Calculated results with some random noise added

monoclinic HfO2 [P21/c], Sr_Hf-Y_Hf pair / approximate HSE06 / energy gain upon Sr_Hf(-2) + Y_Hf(-1) → Sr_Hf–Y_Hf(-3) 0.06 eV
β-Ga2O3 [C2/m], interstitial H in the first coordination shell of the O vacancy / approximate HSE06 / energy lowering upon pairing, v_O(+2) + H_i(+1) → v_O–H_i(+3) -0.53 eV